Estimates, from a fitted model

For each compound: ML-estimated Debye temperature θ_D [K]; ML-estimated modulus of elasticity [GPa]; ML-estimated bulk modulus [GPa]
Li$_{2}$GeBi = 210 52 38.8
Zn8Ir5 = 300 166 175
SiBi = 170 46.9 37.9
Ca$_{2}$S = 330 48.2 41.7
Pd$_{2}$Ca$_{5}$F$_{14}$ = 410 91 78
PbRhTb = 210 98 104
AlSe = 240 45.1 30.1
Sc$_{2.66}$B$_{2}$Ru$_{4}$Rh (#127) = 400 250 212
HfInGe = 270 140 102
Al3NdGe = 350 97 79
Mn$_{3}$Pt$_{0.09}$Au$_{0.91}$ = 300 143 97
Ru0.96Al0.04Si2 = 590 272 193
OsGeC (#62) = 420 307 248
CuGeZr$_{4}$ = 320 146 113
LiCs2P7 = 190 19.7 13.6
Mg$_{3}$Ho$_{2}$P$_{4}$O$_{16}$ = 540 144 111